At the ML-r2SCAN+rVV10 level, C₁₅H₁₁NO₃ (#2) shows a formation energy of -0.16 eV atom⁻¹.

At the ML-r2SCAN+rVV10 level, Ac₂O₇Pb₂ (#74) shows a formation energy of -2.34 eV atom⁻¹.

According to ML-DFT (r2SCAN), Ca₃Co₆Se₂Y (#71) has a formation energy of -0.55 eV atom⁻¹.

At the ML-DFT (r2SCAN) level, BaMg2Cu4Al (R-3m) shows a formation energy of -0.10 eV atom⁻¹.